Compound	Symmetry	Method	Result
Hf5Si	Cmmm	ML-DFT-r2SCAN	ρ0λ along the best axis 14.2 ×10⁻¹⁶ Ω m²
Ba3Rh4In4	I-43m	ML-DFT-r2SCAN	phonon zero-point energy EZP 19.8 meV per atom
LaB5C	P4mm, tetragonal	ML-DFT-r2SCAN	interband imaginary permittivity ε″ at 0.5 eV 18.8
ordered Co2Ga0.5In0.5	C2/m, monoclinic	ML-DFT-r2SCAN	interband imaginary permittivity ε″ at 3 eV 11.5
InAuS2	P21, monoclinic	ML-r²SCAN+rVV10 and r²SCAN	position of the strongest infrared absorption band 267 cm-1
AgGaTeS	Cc	ML-r²SCAN+rVV10 and r²SCAN	elastic stiffness C66 15.4 GPa
Mg3V2Mo3Pt27Rh	Amm2, orthorhombic	ML-DFT-r2SCAN	daylight transmission at 10 nm thickness 12.2 %
LaY7As8	P4/mmm, tetragonal	ML-DFT-r2SCAN	elastic stiffness C12 38 GPa